Machine-learning estimates, not calculations

ML-r2SCAN+rVV10 run on cubic SrTl(111)/α-CdP₂(110) interface (remark: this method failed a lab check: work of separation) finished: interfacial work of separation = 1.27 J/m2
ML-r2SCAN+rVV10 run on hexagonal niobium nitride (101̄1)/orthorhombic platinum silicide (101) interface finished: interfacial work of separation = 3.33 J/m2
ML-r2SCAN+rVV10 run on Cmcm V2B3(111) on R-3m RbLaS2(10-14) (remark: this method failed a lab check: work of separation) finished: interfacial work of separation = 1.03 J/m2
ML-r2SCAN+rVV10 run on tetragonal InGaSb₂(100) [zincblende (110)]/cubic lithium bromide (110) interface finished: interfacial work of separation = 0.22 J/m2
ML-r2SCAN+rVV10 run on tetragonal PdHg(111)/hexagonal carbon(0001) interface finished: interfacial work of separation = 0.55 J/m2
ML-r2SCAN+rVV10 run on tetragonal niobium tetratelluride (100)/orthorhombic trinickel boride (001) interface finished: interfacial work of separation = 1.82 J/m2
ML-r2SCAN+rVV10 run on L12 CuAu₃(100)/hexagonal Hf₅Ge₃(0001) interface finished: interfacial work of separation = 3.96 J/m2
ML-r2SCAN+rVV10 run on fcc rhodium(110)/cubic boron nitride (100) interface (remark: this method failed a lab check: work of separation) finished: interfacial work of separation = 3.4 J/m2
ML-r2SCAN+rVV10 run on Pm-3m LuPd(111) on R-3c Al2O3(0001) (remark: this method failed a lab check: work of separation) finished: interfacial work of separation = 3.29 J/m2
ML-r2SCAN+rVV10 run on monoclinic Ni₅Ge₃(100)/chalcopyrite silver aluminum telluride (101) interface (remark: this method failed a lab check: work of separation) finished: interfacial work of separation = 1.66 J/m2
ML-r2SCAN+rVV10 run on hexagonal InGaO₃(101̄2)/tetragonal BaAu₂O₄(100) interface finished: interfacial work of separation = 1.63 J/m2
ML-r2SCAN+rVV10 run on hexagonal beryllium oxide (112̄0)/trigonal BaMg₂Sb₂(101̄1) interface finished: interfacial work of separation = 0.37 J/m2